Estimated by a model fitted to DFT

Formula	Functional	Remark	Result
hexagonal LiO(0001) with a tetragonal Cu2CdSiTe4(103) overlayer	surrogate r²SCAN+rVV10	-	ideal work of separation (W_sep) 0.52 J m-2
trigonal Te(10-10) with a tetragonal GeO2(100) overlayer	surrogate r²SCAN+rVV10	-	ideal work of separation (W_sep) 0.33 J m-2
P21 HfZrO4(001) [ferroelectric hafnia (100)] on P4/nmm LiOH(001)	surrogate r²SCAN+rVV10	-	ideal work of separation (W_sep) 0.91 J m-2
rhombohedral RbLuSe2(0001) with a tetragonal BaNb7O9(001) overlayer	surrogate r²SCAN+rVV10	this method failed a lab check: work of separation	ideal work of separation (W_sep) 0.35 J m-2
trigonal Sb2Te(0001) with a tetragonal NbIr(101) overlayer	surrogate r²SCAN+rVV10	-	ideal work of separation (W_sep) 1.79 J m-2
Pm-3m TiIr3(110) on P63/mmc NiSb(10-11)	surrogate r²SCAN+rVV10	-	ideal work of separation (W_sep) 3.75 J m-2
cubic LiTl(110) with a tetragonal In(001) overlayer	surrogate r²SCAN+rVV10	-	ideal work of separation (W_sep) 1.08 J m-2
tetragonal CoSn2(100) with a cubic TmTl(111) overlayer	surrogate r²SCAN+rVV10	-	ideal work of separation (W_sep) 2.11 J m-2
Pm-3m ScPt3(110) on P42/mnm Bi2MgO6(110)	surrogate r²SCAN+rVV10	this method failed a lab check: work of separation	ideal work of separation (W_sep) 4.03 J m-2
cubic BaZrO3(100) with a cubic KZnF3(100) overlayer	surrogate r²SCAN+rVV10	-	ideal work of separation (W_sep) 2.39 J m-2
I4/m Nb4N5(100) on Pmn21 WTe2(001)	surrogate r²SCAN+rVV10	-	ideal work of separation (W_sep) 0.86 J m-2
Pnma ZrGe(001) on I4/mmm ZrH2(101)	surrogate r²SCAN+rVV10	-	ideal work of separation (W_sep) 1.86 J m-2
tetragonal VNi3(101) with a tetragonal V5Si3(110) overlayer	surrogate r²SCAN+rVV10	-	ideal work of separation (W_sep) 5.09 J m-2
R-3 ZnSnF6(01-12) on I-42d AgAlTe2(110)	surrogate r²SCAN+rVV10	-	ideal work of separation (W_sep) 0.34 J m-2
cubic PtP2(110) with a cubic NaBr(110) overlayer	surrogate r²SCAN+rVV10	-	ideal work of separation (W_sep) 0.62 J m-2
TiSi2(111) [Fddd] with a cubic YMg(100) overlayer	surrogate r²SCAN+rVV10	-	ideal work of separation (W_sep) 3.08 J m-2
Hf(0001) on N-ended Ta2N(−12−11) (ε-Fe2N structure)	surrogate r²SCAN+rVV10	this method has passed no lab check, and failed one on pairs that react	separation work 4.89 J m-2
film of Tl(0001) on NbN(110)	surrogate r²SCAN+rVV10	this method has passed no lab check, and failed one on pairs that react	separation work 1.68 J m-2
trigonal IrGe4(10-11) with a cubic BaNbO3(110) overlayer	surrogate r²SCAN+rVV10	-	ideal work of separation (W_sep) 1.22 J m-2
Pm-3m ScPt(111) on P63/mmc Pm(0001)	surrogate r²SCAN+rVV10	-	ideal work of separation (W_sep) 2.79 J m-2
tetragonal MoO2(101) with a hexagonal Hf(10-11) overlayer	surrogate r²SCAN+rVV10	-	ideal work of separation (W_sep) 4.17 J m-2
orthorhombic YCrO3(001) with a cubic TaRuSb(110) overlayer	surrogate r²SCAN+rVV10	-	ideal work of separation (W_sep) 2.36 J m-2
Fd-3m MgCu2(110) on Pnma ScAlO3(100)	surrogate r²SCAN+rVV10	this method failed a lab check: work of separation	ideal work of separation (W_sep) 1.68 J m-2
SnSe(100) [Pnma] with an orthorhombic CuTe(001) overlayer	surrogate r²SCAN+rVV10	this method failed a lab check: work of separation	ideal work of separation (W_sep) 0.35 J m-2